Estimates for ideal, clean interfaces

## film of PtAl(100) on CoPt(100)
ML-r2SCAN+rVV10 results
work of separation W_sep: 3.1 J m⁻²

## film of Hf₅Si₃(101̄0) on Nb₃Sn(100)
ML-r2SCAN+rVV10 results
work of separation W_sep: 3.86 J m⁻²